ML estimates for materials that may not exist:

ZrNi$_2$ [P6/mmm] / ML-r2SCAN / plasma frequency 4.75 eV
SmY$_3$Al$_6$ [P$\bar{4}$2m] / ML-r2SCAN / plasma frequency 3.00 eV
Sr$_{10}$Sc$_5$Ga$_2$O$_{10}$ [P$\bar{3}$m1] / ML-r2SCAN / plasma frequency 1.69 eV
Sc4CoRh3 [P4/mmm] / ML-r2SCAN / plasma frequency 3.64 eV
Ta$_2$VPt [P4$_2$/mmc] / ML-r2SCAN / plasma frequency 2.55 eV
LuPtAl [Pnma] / ML-r2SCAN / plasma frequency 3.96 eV
ZnPd$_3$Al$_3$ [P6$_3$/m] / ML-r2SCAN / plasma frequency 5.47 eV
Sc$_2$SiTe$_3$ [Cmmm] / ML-r2SCAN / plasma frequency 2.21 eV
CeAl$_8$Si$_4$IrAu$_2$ [P3m1] / ML-r2SCAN, from the Fermi surface / mean plasma frequency 3.14 eV
ZrPdB$_4$ [Pbam] / ML-r2SCAN / plasma frequency 3.40 eV
Cu$_3$GeTe$_4$ [P$\bar{4}$m2] / ML-r2SCAN+rVV10 / plasma frequency 3.00 eV
Ba$_3$Pd$_4$Bi$_4$ [Cmc2$_1$] / ML-r2SCAN / plasma energy in r2SCAN 2.25 eV
Ti$_9$Fe$_6$Cu$_2$N$_4$O$_{10}$ [P3m1] / ML-r2SCAN / plasma frequency 1.73 eV
MoZn$_6$ [Fm$\bar{3}$m] / ML-r2SCAN / plasma frequency 3.78 eV
Nb$_2$NiSn$_4$MoPd$_2$ [Pmm2] / ML-r2SCAN / plasma frequency 2.32 eV
Ca$_3$Pd$_6$In$_2$ [Im$\bar{3}$m] / ML-r2SCAN / plasma frequency 3.54 eV
TiTaPdAu [P4mm] / ML-r2SCAN / plasma frequency 4.06 eV
Sr3ZnAl4 [Pmmn] / ML-r2SCAN / plasma frequency 2.30 eV
Sr6Y6Zn48Si4Pd11 [R3m] / ML-r2SCAN / plasma frequency 2.74 eV
Mn6AlCu4Ru9N3 [P-3m1] / ML-r2SCAN / plasma frequency 2.69 eV
CaYPdGa [Amm2] / ML-r2SCAN / plasma frequency 3.62 eV
Sc3TaGa7Ni [P-62m] / ML-r2SCAN / plasma frequency 3.01 eV
Ba2NiLa3 [P4mm] / ML-r2SCAN / plasma frequency 2.19 eV
Ba$_2$IrPd$_3$Ge$_4$ [P$\bar{4}$m2] / ML-r2SCAN / plasma frequency 4.03 eV